Estimated by a model fitted to DFT

compound	symmetry	case	method	remark	result
BN	#216	interstitial fluorine adjacent to zinc substituting for boron	ML-HSE	-	E_bind (positive means attraction) for Fermi energy at mid-gap -0.3 eV
aluminum nitride	-	B_Al-As_N	estimated HSE	-	E_bind (positive means attraction) for Fermi energy at mid-gap 1.19 eV
gallium(III) nitride	-	Ruᵢ migration, charge state +1	ML-estimated r²SCAN	-	migration barrier 1.24 eV
HfO2	Pca21	P on Hf's site next to a vacancy of Hf	ML-predicted HSE	shallow levels aren't counted	transition level ε(5-/7-) measured down from the CBM 0.4 eV
InGaZnO4	P2/m	Be on In's site next to Sr on In's site, an ordered alloy	estimated HSE	-	E_bind (positive means attraction) for Be_In′ + Sr_In′ -> (Be_In-Sr_In)′′ -0.03 eV
4H-silicon carbide	-	vanadium interstitial defect adjacent to a Se-for-C substitution	ML-estimated HSE	-	E_bind (positive means attraction) for Se_C•• + vanadiumᵢ× -> (Se_C-vanadiumᵢ)•• 0.43 eV
gallium antimonide	-	Nᵢ migration, charge state +1	surrogate HSE	-	migration barrier 1.01 eV
silicon	-	Crᵢ-Te_Si	ML-predicted HSE	-	E_bind (positive means attraction) for Te_Si× + Crᵢ• -> (Te_Si-Crᵢ)• 0.71 eV
germanium	-	Fᵢ-Beᵢ	estimated HSE	-	E_bind (positive means attraction) for Beᵢ•• + Fᵢ′ -> (Beᵢ-Fᵢ)• 1.07 eV
α-Al2O3	R-3c	vacancy of Al next to interstitial Cu	estimated HSE	-	E_bind (positive means attraction) for Fermi energy at the conduction band edge 1.07 eV
gallium(III) arsenide	-	Coᵢ-F_As	surrogate HSE	shallow levels aren't counted	transition level ε(3+/1+) measured from the VBM 0.23 eV
yttrium trifluoride	Pnma	Pdᵢ migration, orthorhombic, charge state +2	ML-r²SCAN	-	migration barrier 1.82 eV
cadmium telluride	-	Nᵢ-Hᵢ	ML-predicted HSE	-	E_bind (positive means attraction) for neutral defects 2.27 eV
tantalum monocarbide	Fm3̄m	C-vacancy-assisted migration of C-site Al, rock-salt	surrogate r²SCAN	-	migration barrier 4.01 eV
disilicon dinitride oxide	Cmc2₁	Ta_Si-F_N	ML-estimated HSE	-	E_bind (positive means attraction) for F_N′′ + Ta_Si′ -> (F_N-Ta_Si)′′′ 0.91 eV
β-Ga2O3	C2/m	Ca on Ga's site next to interstitial Cl	ML-estimated HSE	-	E_bind (positive means attraction) for Ca_Ga× + Clᵢ• -> (Ca_Ga-Clᵢ)• 0.67 eV
magnesia	-	Liᵢ-Ag_Mg	surrogate HSE	-	E_bind (positive means attraction) for Ag_Mg′ + Liᵢ• -> (Ag_Mg-Liᵢ)× 0.71 eV
monoclinic zirconium dioxide	-	Nᵢ-Zn_Zr	estimated HSE	-	E_bind (positive means attraction) for Zn_Zr′ + Nᵢ•• -> (Zn_Zr-Nᵢ)• 2.45 eV
α-quartz germania	P3₁21	Cuᵢ-Fe_Ge	ML-estimated HSE	-	E_bind (positive means attraction) for Fe_Ge× + Cuᵢ•• -> (Fe_Ge-Cuᵢ)•• 0.53 eV
zinc(II) selenide	-	V_Se-Y_Zn	estimated HSE	-	E_bind (positive means attraction) for Y_Zn• + V_Se× -> (Y_Zn-V_Se)• 0.56 eV
alpha-quartz silicon dioxide	-	Cuᵢ-Beᵢ	ML-predicted HSE	shallow levels aren't counted	transition level ε(4+/3+) measured from the VBM 0.5 eV
zircon-type hafnium orthosilicate	-	V_O-Y_Si	ML-estimated HSE	-	E_bind (positive means attraction) for Y_Si′ + V_O• -> (Y_Si-V_O)× 2.2 eV
HZO	Pc	V_O-B_Hf, an ordered alloy	estimated HSE	-	E_bind (positive means attraction) for B_Hf′ + V_O•• -> (B_Hf-V_O)• 1.75 eV
β-silicon nitride	-	Oᵢ-Ta_Si	ML-predicted HSE	shallow levels aren't counted	transition level ε(1+/1-) measured down from the CBM 4.14 eV